# Surrogate-model predictions (not calculations)

* scandium arsenate (ScAsO₄) (No. 88): ML-r²SCAN static dielectric constant ε_0 15.8
* Cs₄BeGa₃As₂P₄ (No. 2): ML-r²SCAN and r²SCAN+rVV10 static dielectric constant ε_0 9.3
* BaCuInS₃ (No. 63): ML-r²SCANh static dielectric constant ε_0 19.2
* NaGaF4 (P212121): ML-r²SCAN and r²SCAN+rVV10 static dielectric constant ε_0 6.52
* dzharkenite (iron diselenide): ML-r²SCAN static dielectric constant ε_0 22.5
* Cs₄CdIr₂Cl₁₂ (No. 115): ML-r²SCAN and r²SCAN+rVV10 static dielectric constant ε_0 5.84
* CuCr₄VS₈ (No. 156): ML-r²SCAN static dielectric constant ε_0 15.0
* La₃GdIn₃IrO₁₂ (No. 2): ML-r²SCAN+U and HSE06 static dielectric constant ε_0 21.0
* NaZnAsS₄ (No. 82): ML-r²SCAN and r²SCAN+rVV10 static dielectric constant ε_0 7.9
* ZnGe₂O₅ (No. 2): ML-r²SCAN static dielectric constant ε_0 12.3
* Na₈Sr₆InSi₇N₁₇ (No. 12): ML-r²SCAN static dielectric constant ε_0 15.2
* GdY₃S₆ (No. 11): ML-r²SCAN and PBEsol static dielectric constant ε_0 16.9
* Ba₃FeTa₂O₉ (No. 12): ML-r²SCAN+U and HSE06 static dielectric constant ε_0 33.3
* LiMgVO₄ (No. 62): ML-r²SCAN static dielectric constant ε_0 9.8
* RbGaSi₇Te₁₂ (No. 1): ML-HSEsol static dielectric constant ε_0 6.9
* K₇Ag₃O₈ (No. 1): ML-r²SCAN+D4 static dielectric constant ε_0 7.7